Estimated by a model fitted to DFT

crystal & functional & ideal work of separation (W_sep) [J/m^2] \\
\hline
P63mc AlN(11-20) on P21/c Sr2B2O5(101) & surrogate r²SCAN+rVV10 & 1.22 \\